crystal  space group  functional  589 nm birefringence
Cs3Ca2F3Cl4  C2/c  ML-r²SCAN+rVV10 shifted to the HSE06 gap  0.0139
cesium plutonium tin sulfide (CsPuSnS3)  P21/m  ML-r²SCAN+rVV10 shifted to the HSE06 gap  0.67
CsScS2  R-3m  ML-r²SCAN+rVV10 shifted to the HSE06 gap  0.118
strontium magnesium chromium oxide (SrMgCr2O8)  R-3  ML-r²SCAN shifted to the HSE06 gap  0.044
rhenium gallium germanide (ReGaGe)  P4/nmm  ML-r²SCAN shifted to the HSE06 gap  0.67
lutetium tungsten oxide (Lu2W2O9)  Cmc21  ML-r²SCAN shifted to the HSE06 gap  0.095
PrNpO4  C2/c  ML-r²SCAN shifted to the HSE06 gap  0.176
MnAs2Se4  C2/m  ML-r²SCAN+rVV10 shifted to the HSE06 gap  1.11